Surrogate-model predictions

With surrogate r2SCAN+rVV10, we obtain for rock-salt holmium arsenide (100) covered by C15 YPt2(100) a W_sep of 2 J m-2. Calculations on Pm-3m Pd3Sn(110) on Fm-3m Pd(110) with surrogate r2SCAN+rVV10 yield a W_sep of 4.1 J m-2. Calculations on rock-salt indium monotelluride (111) covered by orthorhombic hafnium monosilicide (001) with surrogate r2SCAN+rVV10 yield a W_sep of 1.4 J m-2. With surrogate r2SCAN+rVV10, we obtain for hexagonal zinc(0001) covered by cubic BaMoO3(111) a W_sep of 2 J m-2. With surrogate r2SCAN+rVV10, we obtain for orthorhombic dinickel germanide (001) covered by fcc platinum(111) a W_sep of 4.1 J m-2. Calculations on tetragonal rubidium tetrafluoroaluminate (001) covered by tetragonal potassium tetrafluoroaluminate (001) with surrogate r2SCAN+rVV10 yield a W_sep of 0.7 J m-2. Calculations on the silver(111)/C40-structured tantalum disilicide (0001) interface with surrogate r2SCAN+rVV10 (remark: this method has passed no lab check, and failed one on pairs that react) yield a W_sep of 2.3 J m-2. Calculations on cubic LuRh2(111) covered by hexagonal tantalum diboride (10-11) with surrogate r2SCAN+rVV10 yield a W_sep of 3.8 J m-2. Calculations on orthorhombic Sr3As4(110) covered by orthorhombic ruthenium diphosphide (101) with surrogate r2SCAN+rVV10 yield a W_sep of 1.4 J m-2. With surrogate r2SCAN+rVV10, we obtain for cubic YMg(110) covered by rock-salt neodymium monotelluride (100) a W_sep of 1.2 J m-2. With surrogate r2SCAN+rVV10, we obtain for Pca21 PtGeSe(010) on Pnnm CaCl2(010) a W_sep of 0.3 J m-2. Calculations on tetragonal Rb2HgO2(001) covered by cubic YMg(110) with surrogate r2SCAN+rVV10 (remark: this method failed a lab check: work of separation) yield a W_sep of 0.3 J m-2. Calculations on the platinum(111)/Sc-terminated aluminium diboride-structured scandium diboride (0001) interface with surrogate r2SCAN+rVV10 (remark: this method has passed no lab check, and failed one on pairs that react) yield a W_sep of 5.5 J m-2. With surrogate r2SCAN+rVV10, we obtain for P4/mmm FePt(001) on Pnma Ni3B(011) a W_sep of 4.3 J m-2. With surrogate r2SCAN+rVV10, we obtain for orthorhombic Ba2ZnSb2(011) covered by hexagonal technetium(0001) (remark: this method failed a lab check: work of separation) a W_sep of 1.9 J m-2. Calculations on hexagonal cobalt(10-10) covered by tetragonal SrNb4O6(001) with surrogate r2SCAN+rVV10 yield a W_sep of 2.1 J m-2.